These calculated values have been blurred a little, so none is exact

zircon-type hafnium silicate, Fe_i diffusion, neutral charge state, unpaired electrons: 2 by approximate r2SCAN → migration barrier along [0 0 1] 0.5 eV
baddeleyite-type hafnium oxide, carbon–sulfur complex (CO–SO) by approximate HSE06 (remark: C_O–S_O(+6) may not be converged; the host may rearrange around C_O(+6); C_O(+6) may not be converged; a level of C_O–S_O may be missing) → E_b (C_O^•••••• + S_O^× -> (C_O-S_O)^••••••, positive if bound) 1.95 eV
BN [F-43m], Ti migration by the vacancy mechanism, zinc-blende, on B's site, paired with a vacancy of B, charge -2 by approximate r2SCAN → migration energy (E_m) for three-dimensional transport 4.97 eV
hexagonal gallium nitride, magnesium–lithium complex (Mg_Ga–Li_i) by approximate HSE06 → E_b (neutral pair from neutral constituents, positive if bound) 3.44 eV